Compound  Space group  System  Method  Defect formation enthalpy ΔHf [eV]
Sr2CaWN4  #31  neutral missing N atom, N-rich growth conditions  ML-r2SCAN meta-GGA  3.41
LiBaSb  Pnma  neutral Ba vacancy, Ba-rich  ML-r2SCAN meta-GGA  3.68
VCrAlGe  #164  neutral missing Ge atom, Ge-rich growth conditions  ML-r2SCAN meta-GGA  1.67
Zr2Ti6B2Se5  #69  neutral missing Se atom, Se-rich growth conditions  ML-r2SCAN meta-GGA  4.10
YZnAl4Ge2  #166  neutral missing Ge atom, Ge-rich growth conditions  ML-r2SCAN meta-GGA  2.03
PrHgTl  #189  neutral missing Pr atom, Pr-rich growth conditions  ML-r2SCAN meta-GGA  2.72
BIn2P3  #9  neutral missing P atom, P-rich growth conditions  ML-r2SCAN meta-GGA  2.44
Tl3SbS4  #2  neutral missing S atom, S-rich growth conditions  ML-r²SCAN+rVV10  0.92
CaOsO4  #63  neutral missing O atom, O-rich growth conditions  ML-r2SCAN meta-GGA  2.62
Cs3AcAs2O6  #164  neutral missing O atom, O-rich growth conditions  ML-r2SCAN meta-GGA  4.14
In3GaTe4  #157  neutral missing Te atom, Te-rich growth conditions  ML-r²SCAN+rVV10  2.06
NbIr2Pt  #123  neutral missing Nb atom, Nb-rich growth conditions  ML-r2SCAN meta-GGA  3.17